Surrogate-model predictions

We ran ML-predicted hybrid DFT (HSE06) on a pair made of carbon at the hafnium position and vanadium in an interstitial position in o-hafnium oxide (Pca2₁) (remark: shallow levels aren't counted) and found that its transition level above valence band (+2/+1) is 3.05 eV.
We ran surrogate hybrid DFT (HSE06) on Mo on Al's site next to Ta on Al's site in wurtzite AlN (P63mc) (remark: shallow levels aren't counted) and found that its transition level above valence band (+3/+2) is 2.17 eV.